Surrogate-model predictions

Calculations on Ga in place of one Si atom beside Al replacing a Si atom in silicon with estimated HSE06 yield a binding energy (Fermi level at the valence band's top) of 0.6 eV.